ML estimates for possibly hypothetical materials (not first-principles results).

Ni11Pd3Ru5 [Ibam], (011) surface by ML-r2SCAN meta-GGA → DFT-r2SCAN adsorption energy of atomic oxygen -0.26 eV